The (22-1) surface of Ag2Nb4O11 [Cc] (from the bulk band edges) was studied in ML-r²SCAN, where its IP equals 6.9 eV.
Within ML-r2SCAN+rVV10, the (010) facet of orthorhombic Sr$_5$Sn$_2$P$_6$ [Pbam] (from the bulk band edges) is found to have an IP of 2.2 eV.
The (110) facet of tetragonal Cu$_2$CdSiTe$_4$ [I$\bar{4}$2m] (from the bulk band edges) was studied in ML-HSE, where its IP equals 5.4 eV.
The (100) surface of NdWN3 [Pna21] (from the bulk band edges) was studied in ML-HSE (remark: 4f levels left out), where its IP equals 5.9 eV.
Within ML-r²SCAN, the (10$\bar{1}$1) facet of rhombohedral RbBi(SO$_4$)$_2$ [R$\bar{3}$] (from the bulk band edges) is found to have an IP of 7.5 eV.
The (001) facet of tetragonal Mg$_2$MnSn$_3$P$_6$ [I$\bar{4}$c2] (from the bulk band edges) was studied in ML-HSE, where its IP equals 5.8 eV.
The (001) facet of monoclinic Sr$_6$TeSe$_2$S$_3$ [C2/m] (from the bulk band edges) was studied in ML-HSE, where its IP equals 5.1 eV.
The (010) facet of orthorhombic CsSrBr$_3$ [Pnma] (from the bulk band edges) was studied in ML-HSE, where its IP equals 7.1 eV.
Within ML-r²SCAN, the (210) surface of CdSe [Fm-3m] (from the bulk band edges) is found to have an IP of 5.6 eV.
Within ML-r²SCAN, the (101) surface of Zn2(O2)F4 [Cm] (from the bulk band edges) is found to have an IP of 7.3 eV.
Within ML-r2SCAN+U, the (0001) facet of rhombohedral Ba$_2$SrLu$_6$O$_{12}$ [R$\bar{3}$] (from the bulk band edges) is found to have an IP of 2.5 eV.
Within ML-r2SCAN+rVV10, the (11$\bar{2}$0) facet of rhombohedral NaPaS$_3$ [R$\bar{3}$] (from the bulk band edges) is found to have an IP of 6.6 eV.
The (20-21) surface of Ca(SCN)2·4H2O [P3221] (from the bulk band edges) was studied in ML-r2SCAN+rVV10, where its IP equals 6.5 eV.
The (100) facet of triclinic YInPO [P$\bar{1}$] (from the bulk band edges) was studied in ML-HSE, where its IP equals 4.5 eV.
Within ML-r2SCAN+rVV10, the (010) facet of orthorhombic AsC$_2$N$_3$ [Pnma] (from the bulk band edges) is found to have an IP of 6.9 eV.
The (10$\bar{1}$) facet of monoclinic SrSiO$_3$ [C2/c] (from the bulk band edges) was studied in ML-HSE, where its IP equals 8.1 eV.
Within ML-HSE, the (110) facet of tetragonal PdNbVO$_6$ [P4$_2$nm] (from the bulk band edges) is found to have an IP of 7.5 eV.
Within ML-HSE, the (112) facet of tetragonal GaBP$_2$ [P$\bar{4}$m2] (from the bulk band edges) is found to have an IP of 5.5 eV.
Within ML-r²SCAN, the (130) facet of monoclinic Si$_2$TeS$_2$ [Cc] (from the bulk band edges) is found to have an IP of 6.0 eV.
The (0001) facet of rhombohedral Sr$_3$Ta$_2$O$_8$ [R$\bar{3}$m] (from the bulk band edges) was studied in ML-HSE, where its IP equals 5.3 eV.
The (10-10) surface of BaMg(CO3)F2 [P63/m] (from the bulk band edges) was studied in ML-HSE, where its IP equals 7.5 eV.
The (100) facet of tetragonal Gd$_3$Y$_6$Ta$_4$O$_{22}$ [P4$_2$/m] (from the bulk band edges) was studied in ML-HSE, where its IP equals 2.9 eV.
The (010) facet of α-LaB$_3$O$_6$ (from the bulk band edges) was studied in ML-r²SCAN, where its IP equals 7.3 eV.
Within ML-HSE, the (001) surface of ScCuO2 [P212121] (from the bulk band edges) is found to have an IP of 5.9 eV.
Within ML-r2SCAN+U, the (021) facet of monoclinic AlP$_3$O$_9$ [Cc] (from the bulk band edges) is found to have an IP of 9.4 eV.
Within ML-HSE, the (110) surface of KHgF3 [Pm-3m] (from the bulk band edges) is found to have an IP of 7.5 eV.
Within ML-HSE, the (11$\bar{1}$) facet of monoclinic CoGeS$_3$ [C2/m] (from the bulk band edges) is found to have an IP of 6.5 eV.
Within ML-HSE, the (011) facet of orthorhombic SrLa$_2$CuO$_5$ [Immm] (from the bulk band edges) is found to have an IP of 4.0 eV.
The (10$\bar{1}$1) facet of rhombohedral Sr$_6$YRh(AlO$_3$)$_6$ [R$\bar{3}$] (from the bulk band edges) was studied in ML-HSE, where its IP equals 5.9 eV.
The (10$\bar{1}$0) facet of hexagonal Bi$_2$Si$_3$O$_9$ [P6$_3$/m] (from the bulk band edges) was studied in ML-HSE, where its IP equals 7.4 eV.
Within ML-HSE, the (102) facet of tetragonal AgZn$_2$AlSe$_4$ [I$\bar{4}$2m] (from the bulk band edges) is found to have an IP of 6.3 eV.
The (210) facet of cubic Ba$_3$NF$_3$ [Pm$\bar{3}$m] (from the bulk band edges) was studied in ML-r²SCAN, where its IP equals 2.0 eV.